Surrogate-model predictions

Formula; Theory; Remark; Result
Co(0001) on MoO3(100); ML-r2SCAN+rVV10; this method failed a lab check: a work of adhesion's change between two substrates; reversible work per unit area to separate the interface into two free surfaces 1.3 J/m^2
Pt(111) [Fm-3m] covered by Hf3Si2(110) [P4/mbm]; ML-r2SCAN+rVV10; -; work per unit area to separate the interface into two free surfaces 6.3 J/m^2
LaPt2(111) [Fd-3m] covered by Cu(111) [Fm-3m]; ML-r2SCAN+rVV10; -; work per unit area to separate the interface into two free surfaces 2.8 J/m^2
Pm-3m HfRu(110) on P-6m2 MoP(10-10); ML-r2SCAN+rVV10; -; work per unit area to separate the interface into two free surfaces 4.2 J/m^2
MoO2(10-1) [P21/c] covered by PtGe(001) [Pnma]; ML-r2SCAN+rVV10; -; work per unit area to separate the interface into two free surfaces 0.9 J/m^2
CrO2(100) [P42/mnm] covered by ThGe(100) [Fm-3m]; ML-r2SCAN+rVV10; -; work per unit area to separate the interface into two free surfaces 2.5 J/m^2
YNi2(111) [Fd-3m] covered by V2AlC(0001) [P63/mmc]; ML-r2SCAN+rVV10; -; work per unit area to separate the interface into two free surfaces 3.7 J/m^2
Nb2Se(100) [C2/m] covered by SrAg5(10-10) [P6/mmm]; ML-r2SCAN+rVV10; -; work per unit area to separate the interface into two free surfaces 1.4 J/m^2
SnO2(100) [P42/mnm] covered by SnSe2(0001) [P-3m1]; ML-r2SCAN+rVV10; -; work per unit area to separate the interface into two free surfaces 0.3 J/m^2
TeO2(101) [P41212] covered by PtS(110) [P42/mmc]; ML-r2SCAN+rVV10; -; work per unit area to separate the interface into two free surfaces 0.7 J/m^2
MgGeN2(010) [Pna21] covered by MgAu(110) [Pm-3m]; ML-r2SCAN+rVV10; this method failed a lab check: work of separation; work per unit area to separate the interface into two free surfaces 1.9 J/m^2
YIr2(110) [Fd-3m] covered by Rh2P(110) [Fm-3m]; ML-r2SCAN+rVV10; -; work per unit area to separate the interface into two free surfaces 3.8 J/m^2
TiSi2(010) [Fddd] covered by TiSi(001) [Pnma]; ML-r2SCAN+rVV10; -; work per unit area to separate the interface into two free surfaces 2.5 J/m^2
SiC2N4(111) [Pn-3m] covered by LaMg(111) [Pm-3m]; ML-r2SCAN+rVV10; this method failed a lab check: work of separation; work per unit area to separate the interface into two free surfaces 1.8 J/m^2
AlN(11-20) [P63mc] covered by NbTe2(20-1) [C2/m]; ML-r2SCAN+rVV10; this method failed a lab check: work of separation; work per unit area to separate the interface into two free surfaces 0.4 J/m^2
YOF(0001) [R-3m] covered by Ca2ZnN2(110) [I4/mmm]; ML-r2SCAN+rVV10; -; work per unit area to separate the interface into two free surfaces 0.6 J/m^2
BaHCl(001) [P4/nmm] covered by BeO(10-10) [P63mc]; ML-r2SCAN+rVV10; -; work per unit area to separate the interface into two free surfaces 0.8 J/m^2
Bi2O2S(021) [Pnnm] covered by BeTe(111)B [F-43m]; ML-r2SCAN+rVV10; -; work per unit area to separate the interface into two free surfaces 0.7 J/m^2
Nb6C5(11-1) [C2/m] covered by ThIr5(0001) [P6/mmm]; ML-r2SCAN+rVV10; -; work per unit area to separate the interface into two free surfaces 4.7 J/m^2
Hf(10-11) [P63/mmc] covered by Co2MnSi(110) [Fm-3m]; ML-r2SCAN+rVV10; -; work per unit area to separate the interface into two free surfaces 4.3 J/m^2
Na3OCl(110) [Pm-3m] covered by Cu2GeSe3(010) [Cc]; ML-r2SCAN+rVV10; -; work per unit area to separate the interface into two free surfaces 0.8 J/m^2
P6/mmm YCu5(0001) on Fm-3m SnTe(110); ML-r2SCAN+rVV10; this method failed a lab check: work of separation; work per unit area to separate the interface into two free surfaces 1.6 J/m^2
SbI3(01-12) [R-3] covered by SrTiO3(100) [Pm-3m]; ML-r2SCAN+rVV10; -; work per unit area to separate the interface into two free surfaces 0.4 J/m^2
RuSb2(010) [Pnnm] covered by TbTe(100) [Fm-3m]; ML-r2SCAN+rVV10; this method failed a lab check: work of separation; work per unit area to separate the interface into two free surfaces 1.2 J/m^2
Pm-3m CoAl(100) on P6/mmm YB2(10-10); ML-r2SCAN+rVV10; -; work per unit area to separate the interface into two free surfaces 6.5 J/m^2
Ag3Sn(100) [Pmmn] covered by Nb3B4(001) [Immm]; ML-r2SCAN+rVV10; -; work per unit area to separate the interface into two free surfaces 3 J/m^2
P63/mmc Os(0001) on P63/mmc ScTe(10-10); ML-r2SCAN+rVV10; -; work per unit area to separate the interface into two free surfaces 1.7 J/m^2
Rb2P3(111) [Fmmm] covered by NbFeSb(110) [F-43m]; ML-r2SCAN+rVV10; -; work per unit area to separate the interface into two free surfaces 1.3 J/m^2
SiO2(101) [P41212] covered by Hf2S(0001) [P63/mmc]; ML-r2SCAN+rVV10; this method failed a lab check: work of separation; work per unit area to separate the interface into two free surfaces 3 J/m^2
OsP2(101) [Pnnm] covered by BiSe2(100) [C2/m]; ML-r2SCAN+rVV10; -; work per unit area to separate the interface into two free surfaces 1.5 J/m^2
CsH(100) [Fm-3m] covered by Al(111) [Fm-3m]; ML-r2SCAN+rVV10; this method failed a lab check: work of separation; work per unit area to separate the interface into two free surfaces 0.5 J/m^2
Al(110) [Fm-3m] covered by WC(11-20) [P-6m2]; ML-r2SCAN+rVV10; -; work per unit area to separate the interface into two free surfaces 3.6 J/m^2